formula; space group; system; functional; result
Im-3m Na(100) on P21/m V2O5(001); -; -; ML-r2SCAN+rVV10; shortest distance across the interface 2.20 Å
ordered SrTe₀.₇₅Se₀.₂₅; P-4m2; -; ML-r2SCAN+SOC; CB spin splitting 0.0 meV
PtYGe; P3m1; -; ML-r2SCAN meta-GGA; interband contribution to ε2 at 3 eV 8.4
ZnK₂Po₂; Ibam; evaluated at temperature T = 300 K; ML-r2SCAN meta-GGA; frequency ω at which the normalized cumulative κL reaches 50% 21.0 cm-1